# Approximate values from a learned model for real and hypothetical materials (not simulated directly)

Mn3ZnSiBiSe7 in P4/nnc was studied in ML-r2SCAN, where its static dielectric constant ε_0 equals 15.8. Within ML-r²SCAN+rVV10, Y(0001)/single-layer GaS is found to have an unrelaxed work of adhesion of 5.50 J/m^2. Within ML-r²SCAN+rVV10 with HSE06 band edges, Ce(001) on Ga2O3(100) (β-gallia structure) is found to have a Schottky barrier Φ_n of -0.05 eV. Within ML-r2SCAN, a dilute Ru solute in Ag in Fm-3m is found to have a solution energy referenced to the solute's elemental chemical potential of 2.03 eV. Within ML-HSE06+SOC, the Al0.75In0.25P–In0.25Al0.75As0.375P0.625 heterointerface, strained to GaAs (001) (remark: this method failed a lab check) is found to have a valence band offset E_v(In0.25Al0.75P) − E_v(In0.25Al0.75As0.375P0.625) of -0.17 eV. Sc3MgIr8 in R3m was studied in ML-r2SCAN, where its B_0 equals 232 GPa. a K2GeSe3(010) slab in Imm2 was studied in ML-BEEF-vdW, on RPBE's structures, where its BEEF-vdW hydrogen adsorption energy E_ads equals 0.94 eV. Within ML-HSE06, amorphous Te15Si25Se60 (remark: a learned potential made the glass) is found to have a predicted E_gap (excl. tail states) of 2.40 eV. CoPd3Bi2Se6 in F-43m was studied in ML-r2SCAN, where its ω_p equals 2.19 eV. Within ML-r²SCAN with hybrid band edges, amorphous Ta0.8Ti0.2O2.4 on top of AlGaAs2 (remark: a learned potential made the glass; this method failed a lab check) is found to have an electron barrier height of 0.26 eV. Within ML-r2SCAN, CsSmW2O8 in C2/c is found to have a mean linear CTE at 300 K of 9.8 ppm/K. a film of Al3Sc(111) on N-terminated δ-MoN-structured MoN(11−20) was studied in ML-r²SCAN+rVV10 (remark: this method failed a lab check), where its work of separation (WoS) equals 2.36 J/m^2. Within ML-r²SCAN with HSE06 band edges, GaN(0001) covered by ErGa2 (remark: this method failed a lab check; 4f levels left out) is found to have a Schottky barrier Φ_n of 0.82 eV. Within ML-r2SCAN, a Gd4CoCd(331) slab in F-43m is found to have a surface energy per unit area of 1.04 J/m^2. Within ML-r²SCAN, quasi-harmonic to first order, LaHfZr3InAu5 in R3 is found to have a mean linear thermal expansion coefficient at 300 K from r2SCAN of 10.2 ppm/K. Within ML-r²SCAN+rVV10 with HSE06 band edges, Pd(001) on Ca-ended CaZrO3(010) (orthorhombic perovskite structure) is found to have a Schottky barrier Φ_n of 2.65 eV. Within ML-r2SCAN, Pb in Ru at 600 K is found to have a segregation free energy at grain boundaries (ΔF_seg) of -1.01 eV. diamond(111) covered by TiCr2 was studied in ML-r²SCAN with HSE06 band edges (remark: this method failed a lab check), where its Schottky barrier Φ_n equals 3.99 eV. As migration by the interstitial mechanism in TaGeAs in C2/m (path: the easiest) was studied in ML-r²SCAN on a learned potential's paths, where its activation barrier for hopping equals 0.55 eV. uranyl hydroxide in Cmce was studied in ML-r²SCAN+rVV10, where its E_f equals -2.31 eV atom⁻¹. The (10-14) surface of Hf6C5As2 in R-3m was studied in ML-r²SCAN+rVV10, where its surface energy per unit area equals 1.94 J/m^2. Within an ML model of an optimally tuned hybrid with spin-orbit coupling, ordered Zn0.75Cd0.25S in P-42m is found to have a predicted band gap of 3.44 eV. Within ML-r²SCAN+rVV10, ZrTe2/single-layer α-In2Se3 (octahedral In down) is found to have an unrelaxed work of adhesion of 0.28 J/m^2. Within ML-PBEsol+SOC, BaTi2Sn2 in C2/m is found to have a resistivity ρ at 300 K of 161 μΩ-cm.